a-Hf0.7La0.3O1.85/1L MoS2
functional: ML-r2SCAN with hybrid band edges
remark: a learned potential made the glass; this method failed a lab check
electron barrier: 3.1 eV

a-Zr0.8Si0.2O2/1L WS2
functional: ML-r2SCAN with hybrid band edges
remark: a learned potential made the glass; this method failed a lab check
electron barrier: 1.5 eV

a-SnSrO3/GaAs
functional: ML-r2SCAN with hybrid band edges
remark: a learned potential made the glass; this method failed a lab check
electron barrier: 0.1 eV

a-Lu0.6Mg0.4O0.79N0.34/GaN
functional: ML-r2SCAN with hybrid band edges
remark: a learned potential made the glass; this method failed a lab check
electron barrier: 0.7 eV

a-Al0.7Ta0.3O1.54N0.17/GaN
functional: ML-r2SCAN with hybrid band edges
remark: a learned potential made the glass; this method failed a lab check
electron barrier: 1.9 eV

a-Sr2N2O7/GaN
functional: ML-r2SCAN with hybrid band edges
remark: a learned potential made the glass; this method failed a lab check
electron barrier: 1.8 eV

a-Ca2La2O5/Si
functional: ML-r2SCAN with hybrid band edges
remark: a learned potential made the glass; this method failed a lab check
electron barrier: 1.5 eV

a-Hf0.8Zr0.2O1.22N0.52/4H-SiC
functional: ML-r2SCAN with hybrid band edges
remark: a learned potential made the glass; this method failed a lab check
electron barrier: 0.0 eV

a-LaPO4/1L WSe2
functional: ML-r2SCAN with hybrid band edges
remark: a learned potential made the glass; this method failed a lab check
electron barrier: 2.8 eV

a-B0.8Ge0.2O1.6/1L WSe2
functional: ML-r2SCAN with hybrid band edges
remark: a learned potential made the glass; this method failed a lab check
electron barrier: 2.0 eV

amorphous Y0.6P0.4O1.9 on GaN
functional: ML-r2SCAN with hybrid band edges
remark: a learned potential made the glass; this method failed a lab check
electron barrier: 3.1 eV

a-P0.6Si0.4O1.8/4H-SiC
functional: ML-r2SCAN with hybrid band edges
remark: a learned potential made the glass; this method failed a lab check
electron barrier: 4.3 eV

a-Pr0.6Sr0.4O1.3/InAs
functional: ML-r2SCAN with hybrid band edges
remark: a learned potential made the glass; this method failed a lab check; 4f levels left out
electron barrier: 2.8 eV

a-Ge0.6Al0.4O1.8/1L WSe2
functional: ML-r2SCAN with hybrid band edges
remark: a learned potential made the glass; this method failed a lab check
electron barrier: 0.1 eV

amorphous P0.6Ta0.4O2.5 on monolayer MoS2
functional: ML-r2SCAN with hybrid band edges
remark: a learned potential made the glass; this method failed a lab check
electron barrier: 1.2 eV

a-Mg2Sc2O5/1L MoTe2
functional: ML-r2SCAN with hybrid band edges
remark: a learned potential made the glass; this method failed a lab check
electron barrier: 2.6 eV